Estimated by a model fitted to DFT

| formula | system | method | result |
|---|---|---|---|
| Al1 N1 | (As_Al + Se_N) complex | ML-predicted HSE06 | complex binding energy for As_Al′′ + Se_N• -> (As_Al-Se_N)′ (positive = bound) 2.28 eV |
| alpha-quartz SiO₂ | (Ge_Si + Cᵢ) complex | ML-estimated HSE06 | complex binding energy for Ge_Si× + Cᵢ• -> (Ge_Si-Cᵢ)• (positive = bound) 0.28 eV |